Machine-learning estimates for real and hypothetical materials:

We ran ML-r2SCAN on amorphous lanthanum niobium oxide (La0.64Nb0.36O1.86) (remark: a learned potential made the glass) and found that its static relative permittivity is 23.6.